Formula, Functional, Remark, Result
InxGa1−xAs (x = 0.625)–MgSe heterointerface (substrate: InP(001)), ML-HSE06 + spin-orbit coupling, this method failed a lab check, ΔEv (In0.625Ga0.375As relative to MgSe) 1.84 eV
In0.375Al0.625As0.9375Sb0.0625–In0.125Al0.0625Ga0.8125As heterointerface (substrate: GaAs(001)), ML-HSE06 + spin-orbit coupling, this method failed a lab check, ΔEv (In0.375Al0.625As0.9375Sb0.0625 relative to In0.125Al0.0625Ga0.8125As) -0.06 eV
AlAs1−xPx (x = 0.8125)–In0.125Ga0.875As0.4375P0.5625 heterointerface (substrate: Al0.1875Ga0.8125P(001)), ML-HSE06 + spin-orbit coupling, this method failed a lab check, ΔEv (AlAs0.1875P0.8125 relative to In0.125Ga0.875As0.4375P0.5625) -0.84 eV
ZnS1−xTex (x = 0.8125)–Al0.9375Ga0.0625P0.25Sb0.75 heterointerface (substrate: InP(001)), ML-HSE06 + spin-orbit coupling, this method failed a lab check, ΔEv (ZnS0.1875Te0.8125 relative to Al0.9375Ga0.0625P0.25Sb0.75) -0.39 eV